Q: What does ML-r²SCAN+rVV10 give for CsGd2Ag3Te5 (Cmcm)?
A: The mh* is 0.43 mₑ.

Task: estimate the ML-r2SCAN result for Sc2WO6 (C2/c).
Answer: clamped-ion dielectric permittivity ε(∞) 4.83